Q: What does ML-DFT (r2SCAN) give for Au₇BaCa₂SiYb₆ [C2/m]?
A: The reflectivity at 633 nm is 58.4 %.